Surrogate-model predictions

wurtzite GaN, one Na atom in place of a host Ga atom adjacent to an interstitial H atom
functional: ML-HSE06
binding energy at E_F = mid-gap: 2.24 eV